Approximate values from a learned model for materials that may not exist

compound & functional & remark & n-type Schottky barrier height [eV] \\
\hline
Fm-3m ZrC(100) on R32 Ga7Te10(01-12) & ML-r2SCAN+rVV10 with HSE06 band edges & this method failed a lab check & 0.98 \\
Fd-3m LaNi2(100) on F-43m ZnSe(110) & ML-r2SCAN+rVV10 with HSE06 band edges & this method failed a lab check & 0.66 \\
Ti$_{3}$AlN (111) [Pm$\bar{3}$m]/SnTe (100) [Fm$\bar{3}$m] interface & ML-r2SCAN+rVV10 with HSE06 band edges & this method failed a lab check & 0.28 \\
I41/amd WB(001) on R3m MoS2(0001) & ML-r2SCAN+rVV10 with HSE06 band edges & this method failed a lab check & 0.42 \\
R-3m Pt3Te4(0001) on Pnma GeS(100) & ML-r2SCAN+rVV10 with HSE06 band edges & this method failed a lab check & 1.18 \\
Pm-3m LiTl(111) on P-4m2 InGaP2(100) [zincblende (110)] & ML-r2SCAN+rVV10 with HSE06 band edges & this method failed a lab check & 0.95 \\
PdTe (10$\bar{1}$0) [P6$_{3}$/mmc]/Ag$_{2}$BaSnS$_{4}$ (001) [I222] interface & ML-r2SCAN+rVV10 with HSE06 band edges & this method failed a lab check & 1.05 \\
MoO$_{2}$ (100) [P4$_{2}$/mnm]/Si$_{2}$N$_{2}$O (010) [Cmc2$_{1}$] interface & ML-r2SCAN+rVV10 with HSE06 band edges & this method failed a lab check & 4.75 \\
Cmce Ga(100) on P63/mmc InGaO3(0001) & ML-r2SCAN+rVV10 with HSE06 band edges & this method failed a lab check & -0.25 \\
Pd (111) [Fm$\bar{3}$m]/MgMoN$_{2}$ (0001) [P6$_{3}$/mmc] interface, fit 3 & ML-r2SCAN+rVV10 with HSE06 band edges & this method failed a lab check & 1.65 \\
Pnma MoGe2(001) on P-3m1 Rb2PtC2(10-10) & ML-r2SCAN+rVV10 with HSE06 band edges & this method failed a lab check & 1.07 \\
HoMg (111) [Pm$\bar{3}$m]/MoTe$_{2}$ (0001) [P6$_{3}$/mmc] interface & ML-r2SCAN+rVV10 with HSE06 band edges & this method failed a lab check; 4f levels left out & 0.35 \\
Ti$_{2}$GaN (0001) [P6$_{3}$/mmc]/MgSc$_{2}$S$_{4}$ (110) [Fd$\bar{3}$m] interface & ML-r2SCAN+rVV10 with HSE06 band edges & this method failed a lab check & 0.19 \\
TaN (100) [Fm$\bar{3}$m]/NdScO$_{3}$ (100) [Pnma] interface & ML-r2SCAN+rVV10 with HSE06 band edges & this method failed a lab check; 4f levels left out & 1.71 \\
Mo$_{3}$Al$_{2}$C (110) [P4$_{1}$32]/C (111) [Fd$\bar{3}$m] interface & ML-r2SCAN+rVV10 with HSE06 band edges & this method failed a lab check & 4.27 \\
MoSi$_{2}$ (001) [I4/mmm]/TiO$_{2}$ (101) [I4$_{1}$/amd] interface & ML-r2SCAN+rVV10 with HSE06 band edges & this method failed a lab check & 0.15 \\
I41/amd MoB(001) on P42/mnm SnO2(100) & ML-r2SCAN+rVV10 with HSE06 band edges & this method failed a lab check & -0.19 \\
I41/amd Zr9S2(101) on I-42d ZnGeAs2(101) & ML-r2SCAN+rVV10 with HSE06 band edges & this method failed a lab check & 0.59 \\
Cs (110) [Im$\bar{3}$m]/Nd$_{2}$O$_{2}$Se (0001) [P$\bar{3}$m1] interface & ML-r2SCAN+rVV10 with HSE06 band edges & this method failed a lab check; 4f levels left out & 0.15 \\
P-3m1 PtSe2(0001) on Pnma Ca2SiO4(010) & ML-r2SCAN+rVV10 with HSE06 band edges & this method failed a lab check & 4.00 \\
NdPt$_{2}$ (110) [Fd$\bar{3}$m]/La$_{2}$O$_{3}$ (110) [Ia$\bar{3}$] interface & ML-r2SCAN+rVV10 with HSE06 band edges & this method failed a lab check; 4f levels left out & 1.16 \\
I4/mmm Hf3Te2(001) on C2/m ZnV2O6(10-1) & ML-r2SCAN+rVV10 with HSE06 band edges & this method failed a lab check & 0.44 \\
P63/mmc CrSb(0001) on Pm-3m BaZrO3(100) & ML-r2SCAN+rVV10 with HSE06 band edges & this method failed a lab check & 0.80 \\
LuIr$_{2}$ (110) [Fd$\bar{3}$m]/InS (100) [Pnnm] interface & ML-r2SCAN+rVV10 with HSE06 band edges & this method failed a lab check & 0.19 \\
Al (111) [Fm$\bar{3}$m]/NiO (100) [Fm$\bar{3}$m] interface & ML-r2SCAN+rVV10 with HSE06 band edges & this method failed a lab check & 2.17 \\
Fm-3m TiN(100) on R-3m CaNiF6(11-20) & ML-r2SCAN+rVV10 with HSE06 band edges & this method failed a lab check & 0.52 \\
LaZn$_{5}$ (0001) [P6/mmm]/MgNb$_{2}$O$_{6}$ (100) [Pbcn] interface & ML-r2SCAN+rVV10 with HSE06 band edges & this method failed a lab check & 0.74 \\
WN (10$\bar{1}$0) [P$\bar{6}$m2]/SnO (001) [P4/nmm] interface & ML-r2SCAN+rVV10 with HSE06 band edges & this method failed a lab check & -0.02 \\
YZn (110) [Pm$\bar{3}$m]/YNiSb (110) [F$\bar{4}$3m] interface & ML-r2SCAN+rVV10 with HSE06 band edges & this method failed a lab check & 0.15 \\
LaPb$_{3}$ (110) [Pm$\bar{3}$m]/Ga$_{2}$O$_{3}$ (0001) [R$\bar{3}$c] interface & ML-r2SCAN+rVV10 with HSE06 band edges & this method failed a lab check & 0.64 \\
MnAl (001) [P4/mmm]/La$_{2}$Zr$_{2}$O$_{7}$ (110) [Fd$\bar{3}$m] interface & ML-r2SCAN+rVV10 with HSE06 band edges & this method failed a lab check & 1.42 \\
NbPd$_{3}$ (001) [I4/mmm]/Cu$_{2}$SiSe$_{3}$ (010) [Cc] interface & ML-r2SCAN+rVV10 with HSE06 band edges & this method failed a lab check & 0.53 \\